1. Ir(001) on N-ended Ta2N(0001) (ε-Fe2N structure): ML-r2SCAN+rVV10 (remark: this method failed a lab check) wetting angle 96 degrees
2. K(110) bonded to BaF2(111): ML-r2SCAN+rVV10 (remark: this method failed a lab check) wetting angle 50 degrees
3. Ga(010) on MoSi-ended Mo3Si(001) (A15 structure): ML-r2SCAN+rVV10 (remark: this method failed a lab check) wetting angle 3 degrees
4. RuAl(110) bonded to SrO(001): ML-r2SCAN+rVV10 (remark: this method failed a lab check) wetting angle 128 degrees
5. Al(001) bonded to Mo-terminated SrMoO3(001): ML-r2SCAN+rVV10 (remark: this method failed a lab check) wetting angle 42 degrees
6. Sn(100) bonded to La2SiO5(−101): ML-r2SCAN+rVV10 (remark: this method failed a lab check) wetting angle 91 degrees
7. CuPd(110) bonded to V-terminated V2AlC(0001): ML-r2SCAN+rVV10 (remark: this method failed a lab check) wetting angle 0 degrees
8. In(101) on V-ended V3Si(111) (A15 structure): ML-r2SCAN+rVV10 (remark: this method failed a lab check) wetting angle 0 degrees
9. Cr(110) bonded to Pb-terminated PbTiO3(100): ML-r2SCAN+rVV10 (remark: this method failed a lab check) wetting angle 127 degrees
10. Al3Sc(111) bonded to rutile-type TiO2(101): ML-r2SCAN+rVV10 (remark: this method failed a lab check) wetting angle 84 degrees
11. TiN(001) bonded to PtSi(210): ML-r2SCAN+rVV10 (remark: this method failed a lab check) wetting angle 96 degrees
12. Ga(010) bonded to CaMoO4(112): ML-r2SCAN+rVV10 (remark: this method failed a lab check) wetting angle 121 degrees
13. Nb(110) bonded to Pt2Si(101): ML-r2SCAN+rVV10 (remark: this method failed a lab check) wetting angle 55 degrees
14. TiAl(101) on VC(110) (rock salt structure): ML-r2SCAN+rVV10 (remark: this method failed a lab check) wetting angle 0 degrees
15. Ca(111) bonded to VB(111): ML-r2SCAN+rVV10 (remark: this method failed a lab check) wetting angle 0 degrees
16. CuAu(101) bonded to NbC(001): ML-r2SCAN+rVV10 (remark: this method failed a lab check) wetting angle 63 degrees
17. AgMg(110) bonded to Ta2O5(110): ML-r2SCAN+rVV10 (remark: this method failed a lab check) wetting angle 82 degrees
18. Au(001) bonded to Nb2O5(111): ML-r2SCAN+rVV10 (remark: this method failed a lab check) wetting angle 125 degrees
19. La(001) bonded to TiO2-terminated BaTiO3(001): ML-r2SCAN+rVV10 (remark: this method failed a lab check) wetting angle 2 degrees
20. CuAu(101) bonded to Ti2N(101): ML-r2SCAN+rVV10 (remark: this method failed a lab check) wetting angle 11 degrees
21. Ir(111) bonded to LaAlO3(10−14): ML-r2SCAN+rVV10 (remark: this method failed a lab check) wetting angle 122 degrees
22. CoAl(110) bonded to AlF3(10−10): ML-r2SCAN+rVV10 (remark: this method failed a lab check) wetting angle 153 degrees
23. Y(0001) on Si-ended RuSi(111) (caesium chloride structure): ML-r2SCAN+rVV10 (remark: this method failed a lab check) wetting angle 0 degrees
24. Cu(111) bonded to Sn-terminated CaSnO3(010): ML-r2SCAN+rVV10 (remark: this method failed a lab check) wetting angle 96 degrees
25. Ni(111) on VSi-ended V3Si(001) (A15 structure): ML-r2SCAN+rVV10 (remark: this method failed a lab check) wetting angle 25 degrees
26. Na(110) on SiC(11−20) (4H structure): ML-r2SCAN+rVV10 (remark: this method failed a lab check) wetting angle 2 degrees
27. V(110) bonded to Pd-terminated PdCoO2(0001): ML-r2SCAN+rVV10 (remark: this method failed a lab check) wetting angle 12 degrees
28. Rh(111) bonded to W2C(111): ML-r2SCAN+rVV10 (remark: this method failed a lab check) wetting angle 50 degrees
29. Sb(0001) on AlF3(10−10) (rhombohedral trifluoride structure): ML-r2SCAN+rVV10 (remark: this method failed a lab check) wetting angle 118 degrees
30. Al3Sc(111) bonded to W2C(101): ML-r2SCAN+rVV10 (remark: this method failed a lab check) wetting angle 0 degrees
31. Bi(0001) bonded to Cu2O(111): ML-r2SCAN+rVV10 (remark: this method failed a lab check) wetting angle 8 degrees
32. Ta(110) on GeO2(110) (rutile structure): ML-r2SCAN+rVV10 (remark: this method failed a lab check) wetting angle 92 degrees